Estimates for ideal, clean interfaces

Q: What does ML-estimated r²SCAN+rVV10 give for Pnma SrNbO3(101) on C2/c NdB3O6(10-1) (remark: this method failed a lab check: work of separation)?
A: The work of separation is 1.54 J/m².

Task: estimate the ML-estimated r²SCAN+rVV10 result for Ce (111) bonded to Ta2Si (112) (remark: this method has passed no lab check, and failed one on pairs that react).
Answer: work of separation 3.34 J/m²

Task: estimate the ML-estimated r²SCAN+rVV10 result for the LuMg (110) (Pm-3m)/ZrTe (10-10) (P-6m2) interface.
Answer: work of separation 1.61 J/m²

Q: What does ML-estimated r²SCAN+rVV10 give for I4/mmm Rb2HgO2(001) on Fm-3m K2Te(111)?
A: The work of separation is 0.29 J/m².

Task: estimate the ML-estimated r²SCAN+rVV10 result for the ZrGe (110) (Pnma)/NdGaO3 (001) (Pnma) interface (remark: this method failed a lab check: work of separation).
Answer: work of separation 1.98 J/m²

Task: estimate the ML-estimated r²SCAN+rVV10 result for Fm-3m Li2O(111) on P42/mnm SnO2(100).
Answer: work of separation 0.59 J/m²

Task: estimate the ML-estimated r²SCAN+rVV10 result for C2/m CuAl(001) on P6/mmm NdGa2(0001).
Answer: work of separation 2.84 J/m²

Q: What does ML-estimated r²SCAN+rVV10 give for the BaI2 (101) (Pnma)/SrMg2As2 (10-11) (P-3m1) interface?
A: The work of separation is 0.37 J/m².

Q: What does ML-estimated r²SCAN+rVV10 give for the Nb3B2 (111) (P4/mbm)/Nb2Se (001) (C2/m) interface?
A: The work of separation is 2.92 J/m².

Task: estimate the ML-estimated r²SCAN+rVV10 result for F-43m AlAs(100) on Pa-3 RuS2(100).
Answer: work of separation 1.75 J/m²

Task: estimate the ML-estimated r²SCAN+rVV10 result for the HoTl (111) (Pm-3m)/RbLaSe2 (0001) (R-3m) interface (remark: this method failed a lab check: work of separation).
Answer: work of separation 0.54 J/m²

Q: What does ML-estimated r²SCAN+rVV10 give for the Au (111) (Fm-3m)/WN (10-10) (P-6m2) interface?
A: The work of separation is 0.99 J/m².